Wherever a method is named below, the value is a machine-learned estimate of what it would give, not a calculation or measurement. Some random noise has been added.

What does ML-r2SCAN give for the interface segregation energy (referenced to the dopant inside the semiconductor, negative if the best interface site attracts it) of one Na atom in an interstitial position at the interface that Si(111) forms with Zr2Si (remark: an idealized interface)? about -1.0 eV.
The entry for a single Mg atom replacing Si with a vacancy left by a missing Si atom as its nearest neighbour in SiGe, ordered as zinc blende (the real alloy is random) records the ML-HSE06 binding energy (separated minus paired, all defects neutral) as about 2.4 eV.
The ML-r2SCAN segregation energy (dopant energy at the best interface site minus that inside the semiconductor) for an interstitial Sc atom at the interface of SiGe3(001) with an overlayer of amorphous Dy0.6Hf0.4O1.7 (remark: an idealized interface; a learned potential made the glass) is -6.1 eV.
Within ML-r2SCAN, the dopant segregation energy for a single Ga atom replacing Ge at the ErSi/Ge(001) interface (remark: an idealized interface) comes to about -1.0 eV.
The ML-HSE06 prediction for the defect-pair binding energy (all species neutral, positive for attraction) of polar orthorhombic HfO2 containing one P atom in place of a host Hf atom and a single O vacancy as nearest neighbours is 0.75 eV.
The ML-HSE06 prediction for the binding energy (drop in energy from two distant neutral defects to one neutral pair) of a single S interstitial paired with the Na_Si substitutional defect at nearest-neighbour distance in SiGe is 2.7 eV.
For the HfRh3/Si(110) interface with the Co interstitial (remark: an idealized interface), we find the ML-r2SCAN bulk-to-interface segregation energy to be -2.8 eV.
The ML-r2SCAN+rVV10 functional places the interfacial work of separation for the Tl(0001)-on-Ti2N(110) (anti-rutile structure) interface carrying 13.3 atoms/nm² of Si (remark: this method has passed no lab check, and failed one on pairs that react) at about 1.2 J/m2.
Modelling interstitial Ta adjacent to the C-on-As substitution in zinc-blende BAs with ML-HSE06, one finds that the neutral binding energy (referenced to the two isolated neutral defects, positive if pairing is favoured) is 2.00 eV.
Going by ML-r2SCAN, the bulk-to-interface segregation energy for substitutional Se at the interface between Pt5Ga3 (relaxed from COD 1523253) and Ge(001) (remark: an idealized interface) should be about -2.10 eV.
In the ML-HSE06 description of one Bi atom in place of a host La atom as a nearest neighbour of one Sb atom in place of a host O atom in hexagonal La2O3 (remark: all defects neutral), the pairwise binding energy is about 3.1 eV.
